monoclinic Mn6Al2Re2C3 (manganese aluminum rhenium carbide) (space group P2_1/m) was studied in ML-r2SCAN, quasi-harmonic to first order, where its mean linear thermal expansion at 300 K by r2SCAN equals 9.1 10⁻⁶/K.
SnIr2O7 (space group P42/mmc) was studied in ML-r2SCAN, quasi-harmonic to first order, where its mean linear thermal expansion at 300 K by r2SCAN equals 3.9 10⁻⁶/K.
Within ML-r2SCAN, quasi-harmonic to first order, cubic Ta7MoN8 (tantalum molybdenum nitride) (space group I-43m) is found to have a mean linear thermal expansion at 300 K by r2SCAN of 5.1 10⁻⁶/K.
Within ML-r2SCAN, quasi-harmonic to first order, Pr2TiC2 (space group P42/mnm) is found to have a mean linear thermal expansion at 300 K by r2SCAN of 6.9 10⁻⁶/K.
Within ML-r2SCAN, quasi-harmonic to first order, MnZrNi2 (space group P4/mmm) is found to have a mean linear thermal expansion at 300 K by r2SCAN of 11.8 10⁻⁶/K.
monoclinic SeO3 (space group P2_1/m) was studied in ML-r2SCAN+rVV10, where its mean linear thermal expansion at 300 K equals 26.3 ppm/K.
monoclinic Sc2Ir3Al9 intermetallic (space group C2/c) was studied in ML-r2SCAN, quasi-harmonic to first order, where its mean linear thermal expansion at 300 K by r2SCAN equals 8.2 10⁻⁶/K.
Within ML-r2SCAN, quasi-harmonic to first order, tetragonal Sr5AgGa2 intermetallic (space group I4/mcm) is found to have a mean linear thermal expansion at 300 K by r2SCAN of 19.5 10⁻⁶/K.
tetragonal ZnSiN2 (space group P-4m2) was studied in ML-r2SCAN meta-GGA, where its mean linear thermal expansion at 300 K equals 3.7 ppm/K.
orthorhombic In3GePd8 (space group Pnma) was studied in ML-r2SCAN, quasi-harmonic to first order, where its mean linear thermal expansion at 300 K by r2SCAN equals 14.2 10⁻⁶/K.
Within ML-r2SCAN, quasi-harmonic to first order, SmMnAlGe (space group Cmcm) is found to have a mean linear thermal expansion at 300 K by r2SCAN of 13.4 10⁻⁶/K.
Within ML-r2SCAN+U, monoclinic Gd2ScIrO6 (gadolinium scandium iridium oxide) (space group C2) is found to have a mean linear thermal expansion at 300 K of 6.1 ppm/K.
Within ML-r2SCAN, quasi-harmonic to first order, rhombohedral RbZr5C6N (space group R3) is found to have a mean linear thermal expansion at 300 K by r2SCAN of 6.4 10⁻⁶/K.
tetragonal Pb2FeTaO6 (lead iron tantalum oxide) (space group I4mm) was studied in ML-r2SCAN, quasi-harmonic to first order, where its mean linear thermal expansion at 300 K by r2SCAN equals 7.2 10⁻⁶/K.
Within ML-r2SCAN, quasi-harmonic to first order, hexagonal ScAuN2 (scandium gold nitride) (space group P6_3/mmc) is found to have a mean linear thermal expansion at 300 K by r2SCAN of 5.7 10⁻⁶/K.
Within ML-r2SCAN, quasi-harmonic to first order, hexagonal V2HgC (vanadium mercury carbide) (space group P6_3/mmc) is found to have a mean linear thermal expansion at 300 K by r2SCAN of 9.0 10⁻⁶/K.